| compound | theory | remark | electron injection barrier [eV] |
|---|---|---|---|
| tetragonal CuAl2(110)/orthorhombic GeS(100) | ML-r2SCAN+rVV10 with HSE06 band edges | this method failed a lab check | 0.78 |
| cubic LaPd3(111)/tetragonal Ca2ZnN2(001) | ML-r2SCAN+rVV10 with HSE06 band edges | this method failed a lab check | 0.56 |
| orthorhombic Cu2SnTe3(010)/tetragonal Cu2HgSiTe4(001) | ML-r2SCAN+rVV10 with HSE06 band edges | this method failed a lab check | 0.36 |
| fcc Ag(111)/orthorhombic CaZrO3(001) | ML-r2SCAN+rVV10 with HSE06 band edges | this method failed a lab check | 2.03 |
| P42/mnm TaO2(100) on P-4m2 InGaAs2(001) [zincblende (100)] | ML-r2SCAN+rVV10 with HSE06 band edges | this method failed a lab check | 0.19 |
| Cmcm TaB(010) on P-3m1 Nd2O3(0001) | ML-r2SCAN+rVV10 with HSE06 band edges | this method failed a lab check; 4f levels left out | 1.30 |
| Fm-3m Pd(100) on F-43m GaAs(110) | ML-r2SCAN+rVV10 with HSE06 band edges | this method failed a lab check | 0.71 |
| R-3m Pt2Te3(0001) on P63mc ZnO(11-20) | ML-r2SCAN+rVV10 with HSE06 band edges | this method failed a lab check | 0.77 |
| Pm-3m CoGa(110) on P42/nmc HfO2(001) | ML-r2SCAN+rVV10 with HSE06 band edges | this method failed a lab check | 1.87 |
| hexagonal Ho(0001)/tetragonal Li2CN2(101) | ML-r2SCAN+rVV10 with HSE06 band edges | this method failed a lab check; 4f levels left out | 1.19 |
| Fm-3m Ag(110) on P63/mmc Li3P(0001) | ML-r2SCAN+rVV10 with HSE06 band edges | this method failed a lab check | 0.20 |
| orthorhombic TiGe2(010)/NaAlO2(10-14) [R-3m] | ML-r2SCAN+rVV10 with HSE06 band edges | this method failed a lab check | 3.78 |
| orthorhombic V3B4(001)/cubic InP(110) | ML-r2SCAN+rVV10 with HSE06 band edges | this method failed a lab check | 0.45 |
| hexagonal NbN(10-10)/orthorhombic BiInO3(100) | ML-r2SCAN+rVV10 with HSE06 band edges | this method failed a lab check | 1.57 |
| orthorhombic CoB(001)/cubic K2PdCl6(111) | ML-r2SCAN+rVV10 with HSE06 band edges | this method failed a lab check | 0.31 |
| fcc Pt(110)/tetragonal K2HgO2(101) | ML-r2SCAN+rVV10 with HSE06 band edges | this method failed a lab check | 0.81 |
| P6/mmm YCu5(10-10) on I-42m Cu2ZnGeSe4(001) | ML-r2SCAN+rVV10 with HSE06 band edges | this method failed a lab check | 0.30 |
| Fm-3m YH2(111) on P63/mmc MoSe2(0001) | ML-r2SCAN+rVV10 with HSE06 band edges | this method failed a lab check | 0.40 |
| I4/mmm TiAl3(101) on P21/m TiS3(001) | ML-r2SCAN+rVV10 with HSE06 band edges | this method failed a lab check | 0.08 |
| hexagonal Ti(0001)/cubic Ca3BiN(100), lattice match 2 | ML-r2SCAN+rVV10 with HSE06 band edges | this method failed a lab check | 0.45 |
| Im-3m W(110) on P42/m PdS(110) | ML-r2SCAN+rVV10 with HSE06 band edges | this method failed a lab check | -0.11 |
| P4132 Ta3Al2C(110) on P-3m1 SnS2(0001) | ML-r2SCAN+rVV10 with HSE06 band edges | this method failed a lab check | 0.63 |
| cubic HfC(100)/orthorhombic KAs(001) | ML-r2SCAN+rVV10 with HSE06 band edges | this method failed a lab check | 1.17 |
| tetragonal SrNb4O6(001)/rhombohedral RbLuS2(10-14) | ML-r2SCAN+rVV10 with HSE06 band edges | this method failed a lab check | 1.05 |
| tetragonal Nb5Se4(100)/rhombohedral MoS2(0001) | ML-r2SCAN+rVV10 with HSE06 band edges | this method failed a lab check | 0.35 |
| hexagonal Co(10-11)/cubic C(100) | ML-r2SCAN+rVV10 with HSE06 band edges | this method failed a lab check | 4.36 |
| hexagonal TaSi2(10-10)/tetragonal PdS(100) | ML-r2SCAN+rVV10 with HSE06 band edges | this method failed a lab check | -0.10 |
| tetragonal VNi3(001)/orthorhombic BaTiO3(100) | ML-r2SCAN+rVV10 with HSE06 band edges | this method failed a lab check | 0.33 |
| B2 YAg(110)/rhombohedral MgCN2(01-12) | ML-r2SCAN+rVV10 with HSE06 band edges | this method failed a lab check | 1.44 |
| orthorhombic RuB2(110)/rhombohedral B(10-11) | ML-r2SCAN+rVV10 with HSE06 band edges | this method failed a lab check | 1.63 |
| orthorhombic Ru2Si(100)/perovskite CaSnO3(001) | ML-r2SCAN+rVV10 with HSE06 band edges | this method failed a lab check | 0.71 |
| fcc Pb(110)/orthorhombic CuSbS2(001) | ML-r2SCAN+rVV10 with HSE06 band edges | this method failed a lab check | 0.49 |